amorphous Al₂O₃ with a RuV overlayer / ML-r²SCAN (remark: a learned potential made the glass) / unrelaxed interfacial separation energy per unit area 2.3 J/m^2
amorphous HfO₂ with a crystalline Co₃NbN₄ overlayer, with 2 O/nm² at the interface / ML-r²SCAN (remark: a learned potential made the glass) / unrelaxed interfacial separation energy per unit area 3.0 J/m^2